Calculated results with some random noise added

polar orthorhombic HfO2, F on O's site next to a vacancy of Hf | approximate HSE06 (remark: F_O–v_Hf can rearrange into a lower defect; v_Hf(-4) may not be converged; v_Hf can rearrange into a lower defect) | binding energy of the -3 complex: 1.96 eV